Predictions of a model fitted to DFT for known or invented materials (not first-principles results).

We ran ML-r²SCAN+rVV10 shifted to the HSE06 gap on tetragonal Rb2ReBr5F (space group #107) and found that its zero-frequency electronic refractive index is 1.89.
When orthorhombic Cu8Cd3ZrSi4Te8Se8 (space group #44) is calculated with ML-r²SCAN+rVV10, the Young's modulus (Y) is 61 GPa.
We ran ML-r2SCAN on orthorhombic La3CO2N3 (space group #42) and found that its maximum shear piezoelectric charge constant is 12.8 pC/N.
When YAu2Zn2Ga (space group P-3m1) is calculated with ML-r2SCAN, the elastic stiffness C11 is 159 GPa.
When tetragonal Rb5Tb4Ge4O16F (space group #82) is calculated with ML-r2SCAN, the largest gap in the phonon spectrum is 189 cm-1.
We ran ML-r2SCAN on tetragonal LaPtCuGe2 (space group #119) and found that its reflectivity at 450 nm is 45.1 %.
We ran ML-r2SCAN on MgPt5 (space group P-62m) and found that its reflectivity at 450 nm is 62.1 %.
When monoclinic Zr6GeSn3P2 (space group #12) is calculated with ML-r2SCAN, the interconnect figure of merit ρλ is 22.5 ×10⁻¹⁶ Ω m².
We ran ML-r²SCAN+rVV10 on trigonal Ni3Ti4 (space group #164) and found that its net magnetic moment μ is 0.001 μ_B/atom.
We ran ML-r2SCAN on triclinic ScNiPRh4 (space group #2) and found that its interconnect figure of merit ρλ is 17.6 ×10⁻¹⁶ Ω m².
We ran ML-r2SCAN on orthorhombic In2CaSe4 (space group #62) and found that its ΘD from the first moment of the phonon DOS is 249 K.
When monoclinic Be6Pt2Rh (space group #8) is calculated with ML-r2SCAN, the ν is 0.263.